Properties predicted by machine learning for known or invented materials (not simulated directly):

Task: estimate the ML-r²SCAN+rVV10 result for amorphous B71N22Si7 oxide (remark: a learned potential made the glass).
Answer: formation energy -2.3 eV/atom

Task: estimate the ML-r²SCAN+rVV10 result for NaLaC6Te2 (P21/m).
Answer: shear modulus 40 GPa

Q: What does ML-r²SCAN+rVV10 with HSE06 band edges give for the P-31m SrSb2O6(11-20)/R-3m Bi2Se3(0001) interface?
A: The valence offset (film less substrate) is -2.7 eV.

Q: What does ML-r²SCAN, quasi-harmonic to first order give for GdScSi (I4/mmm)?
A: The mean linear thermal expansion at 300 K by r2SCAN is 10 10⁻⁶/K.

Task: estimate the ML-r²SCAN result for Sr2VO4Cl (Pbcm) (temp. 300 K).
Answer: isotopically pure lattice thermal conductivity 1.9 W/(m K)

Q: What does ML-r²SCAN+D3 give for a-As8Te92 (remark: a learned potential made the glass)?
A: The formation energy is 0.1 eV/atom.

Task: estimate the ML-r²SCAN result for CsCuZnTe2 (I-4m2).
Answer: electronic permittivity by r2SCAN 6.9

Q: What does ML-r²SCAN give for ScSe on a 3C-SiC(100) substrate?
A: The interface energy is 1.6 J/m².